Estimates, from a fitted model

# ML-estimated formation enthalpy [eV per atom]; ML-estimated characteristic Debye temperature [K]; ML-estimated hardness [GPa]; ML-estimated shear modulus [GPa]
H3 I1 S1: -0.18 138 0.67 3.89
Mo2.1Pd1.9: -0.08 403 3.90 104
thallium(III) chloride (TlCl3): -0.82 123 0.464 6.1
La5 Pt3: -0.96 149 2.76 17.6
HoO3Rh: -2.51 419 13.0 84